Neural-network predictions for possibly hypothetical materials (not first-principles results)

formula, functional, result
Pm-3m SrTiO₃(110)/P-43m Cu₃TaSe₄(110), ML-r2SCAN+rVV10 with HSE06 band edges, valence-band offset (SrTiO₃ minus Cu₃TaSe₄) -2.12 eV
Fm-3m CdO(100) on Fm-3m K2Te(110), ML-r2SCAN+rVV10 with HSE06 band edges, valence-band offset (CdO minus K₂Te) -0.53 eV
C222₁ Y₃TaO₇(010)/Pm-3m K₃OI(100), ML-r2SCAN+rVV10 with HSE06 band edges, valence-band offset (Y₃TaO₇ minus K₃OI) -1.47 eV
P2₁2₁2₁ BaSiO₃(001)/R-3m BaTiF₆(01-12), ML-r2SCAN+rVV10 with HSE06 band edges, valence-band offset (BaSiO₃ minus BaTiF₆) 2.96 eV
"Pnma Ca₂Ge(100)/Imm2 SrSi₆N₈(100), lattice match 2", ML-r2SCAN+rVV10 with HSE06 band edges, valence-band offset (Ca₂Ge minus SrSi₆N₈) 2.81 eV
P6₃/mmc CuScO₂(10-10)/I-42m Cu₂CdSnTe₄(103), ML-r2SCAN+rVV10 with HSE06 band edges, valence-band offset (CuScO₂ minus Cu₂CdSnTe₄) -1.36 eV
R-3 BiI₃(01-12)/Fm-3m SnTe(110), ML-r2SCAN+rVV10 with HSE06 band edges, valence-band offset (BiI₃ minus SnTe) -2.13 eV
"C2/m As₂Te₃(001)/P2₁/m TiS₃(10-1), lattice match 2", ML-r2SCAN+rVV10 with HSE06 band edges, valence-band offset (As₂Te₃ minus TiS₃) 0.49 eV
Fm-3m Li₂S(110)/P4₂/mnm TiO₂(100), ML-r2SCAN+rVV10 with HSE06 band edges, valence-band offset (Li₂S minus TiO₂) 1.49 eV
Fm-3m KBr(100)/Pm-3m SrTiO₃(100), ML-r2SCAN+rVV10 with HSE06 band edges, valence-band offset (KBr minus SrTiO₃) 0.41 eV
I222 Ag₂BaSnS₄(010)/F-43m BP(111)B, ML-r2SCAN+rVV10 with HSE06 band edges, valence-band offset (Ag₂BaSnS₄ minus BP) 0.43 eV
"Cc Cu2SiSe3(010) on I4/mmm Ba3In2O6(001), fit 2", ML-r2SCAN+rVV10 with HSE06 band edges, valence-band offset (Cu₂SiSe₃ minus Ba₃In₂O₆) 1.35 eV